Formula & Symmetry & Method & Predicted band gap [eV] \\
\hline
Si8Ge3PtRh32 & C2/m & ML-HSE06 & 0.00 \\
monoclinic La8AuIn2 & No. 12 & ML-HSE06 & 0.00 \\
orthorhombic TlPbZrPaO6 & No. 39 & ML-HSE06 & 3.76 \\
PoGeO4 & Pbcn & ML-HSE06 & 3.80 \\